# Predictions of a model fitted to DFT (not first-principles results)

When the magnesium aluminum phosphide Mg3AlP3 [Pnma] (at 300 K) is calculated with ML-r2SCAN meta-GGA, the lattice thermal conductivity κ_pure of isotopically pure material is 2.61 W/(m·K).
When FeRuO4 [P21/c] (at 300 K) is calculated with ML-r2SCAN+U, the lattice thermal conductivity κ_pure of isotopically pure material is 16.3 W/(m·K).
We ran ML-r2SCAN meta-GGA on sodium peroxide [P6/mmm] (at 300 K) and found that its lattice thermal conductivity κ_pure of isotopically pure material is 5.1 W/(m·K).
We ran ML-r2SCAN meta-GGA on Bi4MgO8 [P1] (at 300 K) and found that its lattice thermal conductivity κ_pure of isotopically pure material is 1.44 W/(m·K).